Formula	Symmetry	Theory	Remark	Result
tetragonal Ir2MoFe6	I41/amd	ML-r²SCAN	-	predicted band gap 0.00 eV
trigonal KNaPuCl6	P-31c	ML-r2SCAN+U	-	formation energy -2.14 eV/atom
P-31m BaSb2O6(10-12) on F-43m GaAs(100)	-	ML-r2SCAN+rVV10 with HSE06 band edges	-	valence offset (film less substrate) -3.89 eV
Pnma Sb2Se3(100) on P-3m1 HfS2(0001)	-	ML-r2SCAN+rVV10 with HSE06 band edges	-	valence offset (film less substrate) 1.16 eV
In(110) [I4/mmm]/Rb2HgO2(001) [I4/mmm] contact, coincidence cell 2	-	ML-r2SCAN+rVV10 with HSE06 band edges	this method failed a lab check	electron barrier 1.51 eV
amorphous ZnO/SnO2-doped In2O3 (14 mol% ZnO and 10.5 mol% SnO2)	-	ML-r²SCAN	a learned potential made the glass	static dielectric constant 15.9
a-Se45Cu33Sb22	-	ML-r2SCAN with HSE06's shift	a learned potential made the glass; this method failed a lab check	predicted Tauc gap 1.14 eV
Ta2TiSe7 (2L)	-	ML-r2SCAN+rVV10	this method failed a lab check	work of separation 0.337 J/m²